Predictions of a model fitted to DFT:

amorphous 64.9TiO2-20.3Ga2O3-14.9Bi2O3 (mol%) by ML-r²SCAN+rVV10 (remark: a learned potential made the glass) => Young's modulus 93 GPa